# ML estimates for possibly hypothetical materials (not first-principles results)

Calculations on NiP on InAs(001) with ML-r2SCAN yield an areal energy density of the interface of 1.12 J/m^2.
Calculations on a-Ge$_{22}$Sb$_{18}$Te$_{16}$Se$_{44}$ (at.%) with ML-r2SCAN with HSE06's shift (remark: a learned potential made the glass; this method failed a lab check) yield an estimated Tauc gap energy E$_{T}$ of 1.10 eV.
Calculations on Mo on W's site in SrWO4 in I41/a (in the growth that favours it most) with ML-r2SCAN with HSE06 band edges (remark: further charges may be stable) yield a defect formation enthalpy with the Fermi energy at midgap of -0.08 eV.
Calculations on Ca$_{4}$Bi$_{2}$O(001) on top of FeB(110) with ML-r2SCAN+rVV10 (remark: this method failed a lab check) yield a work of separation of 1.49 J/m^2.
Calculations on Rh alloyed with In (T = 600 K) with ML-r2SCAN yield a grain boundary segregation free energy of -0.53 eV.
With ML-r2SCAN, we obtain for Sn$_{3}$WV$_{6}$S$_{24}$ in R3, No. 146 an electron effective mass m* of 3.3 m_0.
Calculations on amorphous SiO$_{2}$/HfO$_{2}$ with a mixed-oxide dipole layer (50% B, 50% La) with ML-r2SCAN (remark: a learned potential made the glass; this method failed a lab check; the HfO2 is largely crystalline) yield a ΔV$_{th}$ of -0.466 V.
Calculations on Fmmm Cs2P3(001) on C2/c BiVO4(010) with ML-r2SCAN+rVV10 with HSE06 band edges yield a barrier height for holes going from Cs$_{2}$P$_{3}$ to BiVO$_{4}$ of 2.82 eV.
Calculations on P6422 TaSi2(0001) on Ia-3 AgSbF6(110) with ML-r2SCAN+rVV10 (remark: this method failed a lab check) yield a work of separation of 1.82 J/m^2.
With ML-r2SCAN, we obtain for PdYSb$_{2}$ in Pmma, No. 51 an estimated E$_{g}$ of 0.00 eV.
With ML-GW (G0W0 from r2SCAN), we obtain for RbAlF$_{4}$ (rubidium tetrafluoroaluminate) in P4/mbm, No. 127 an estimated E$_{g}$ of 11.26 eV.
Calculations on LiGa2AuBr4OF4 in P-1 with ML-r2SCAN yield an electron effective mass m* of 3.1 m_0.
With ML-r2SCAN, we obtain for amorphous SiO$_{2}$/HfO$_{2}$ with a mixed-oxide dipole layer (50% Gd, 50% Y) (remark: a learned potential made the glass; this method failed a lab check; the HfO2 is largely crystalline) a ΔV$_{th}$ of -0.425 V.
Calculations on the (10$\bar{1}$1) surface plane of CsC$_{7}$Te in R$\bar{3}$, No. 148 with ML-RPBE yield a RPBE E$_{ad}$(OH) of -0.19 eV.
Calculations on Y2Co3Ru in R-3m with ML-r2SCAN yield a formation enthalpy of -0.16 eV/atom.
With ML-r2SCAN, we obtain for HfO$_{2}$ with a BaPt metal gate (remark: a learned potential made the glass) a rigid work of separation of 1.91 J/m^2.